# Predictions of a model fitted to DFT for materials that may not exist (not first-principles results)

CuZn(110) on LaScO3(100) (orthorhombic perovskite structure) was studied in ML-r2SCAN+rVV10 (remark: this method failed a lab check), where its reversible work per unit area to separate the interface into two free surfaces equals 1.12 J m⁻².

Within ML-DD-RSH-CAM, W at the Ta position (WTa) in Li5TaO5 in C2/m (remark: further charges may be stable) is found to have a (+/0) level relative to the valence band maximum of 4.41 eV.

Within an ML model of a dielectric-dependent hybrid+SOC, KTaO3/PbZr0.75Sn0.25O3 on SrTiO3(001) (remark: this method failed a lab check) is found to have a valence band offset (first layer relative to the second layer) of -1.04 eV.

K3PO4·7H2O in P21 was studied in ML-DFT (r2SCAN), where its shear modulus equals 11.6 GPa.

Mg9Al4Ga3Si2Ge12 in P3m1 was studied in ML-DFT (r2SCAN), where its intraband plasma frequency equals 2.80 eV.

Within ML-r2SCAN with HSE06 band edges, Cl on O's site in V2S2O9 in P21/c (in the growth that favours it most) (remark: further charges may be stable) is found to have a defect formation energy at mid-gap of 1.70 eV.

Within ML-r2SCAN with HSE06 band edges, Cr at the Zn position (CrZn) in CsZn2(BO3)Cl2 in R32 (in the growth that favours it most) (remark: further charges may be stable) is found to have a defect formation energy at mid-gap of 1.40 eV.

BaY2MgO5 in Pnma (carriers: electrons) was studied in ML-HSE06 with spin-orbit coupling where it matters, over all directions, where its conduction-band effective mass equals 0.88 m_e.

Al3Sc (111) deposited on ThH2-type Pt2Si (112) was studied in ML-r2SCAN+rVV10 (remark: this method failed a lab check), where its reversible work per unit area to separate the interface into two free surfaces equals 3.12 J m⁻².

Within ML-r2SCAN+rVV10, rock-salt ErAs (100) with a B2 YAg (100) overlayer (remark: this method failed a lab check) is found to have a work per unit area to separate the interface into two free surfaces of 1.78 J m⁻².

CaBe2VIr2 in P21/m was studied in ML-DFT (r2SCAN), where its ΔH_f equals -0.50 eV/atom.

NiAl (110) deposited on FeSi-type CoSi (001) was studied in ML-r2SCAN+rVV10 (remark: this method failed a lab check), where its reversible work per unit area to separate the interface into two free surfaces equals 3.13 J m⁻².

Within ML-r2SCAN+rVV10, a (151) slab of LaAuSnTe3 in Cmcm is found to have a valence band maximum below the vacuum level of 4.65 eV.

Within ML-r2SCAN+rVV10 with HSE06 band edges, hexagonal Be (0001) deposited on tetragonal ScPO4 (110) (remark: this method failed a lab check) is found to have an electron barrier height of 1.76 eV.

aluminum tantalum hafnium oxide glass (Ta/(Al+Ta+Hf) = 0.26, Hf/(Al+Ta+Hf) = 0.25) was studied in ML-DFT (r2SCAN) (remark: a learned potential made the glass), where its static relative permittivity equals 13.7.

Within ML-DFT (r2SCAN), BaSiAgAu in P-3 is found to have a bulk modulus K of 56 GPa.

the O impurity in Ni at T = 400 K was studied in ML-DFT (r2SCAN), where its Gibbs free energy of grain boundary segregation equals -1.33 eV.

Td-MoTe2/PdS2 monolayer was studied in ML-r2SCAN+rVV10, where its unrelaxed work of adhesion equals 0.28 J m⁻².

Within ML-DFT (r2SCAN), a (011) slab of MgBe4TeSe4 in P21 is found to have a valence band maximum below the vacuum level of 6.18 eV.

The (100) surface of AlFeP5N5O28 in P-1 was studied in ML-DFT (r2SCAN), where its valence band maximum below the vacuum level equals 8.35 eV.

Ge-S-Se glass (37 at.% S and 24 at.% Se, balance Ge) was studied in ML-r2SCAN with HSE06's shift (remark: a learned potential made the glass; this method failed a lab check), where its estimated E_g (Tauc) equals 1.65 eV.

Within ML-DFT (r2SCAN), the Mg2Er/AlN (10-10) contact is found to have a specific interfacial energy of 1.11 J m⁻².

Y on Se's site in Hf2N2Se in P63/mmc was studied in ML-r2SCAN with HSE06 band edges (remark: further charges may be stable), where its (+/0) level relative to the valence band maximum equals 1.19 eV.

BaF2·2H2O in C2/m was studied in ML-r2SCAN+rVV10, where its valence-band hole effective mass equals 4.9 m_e.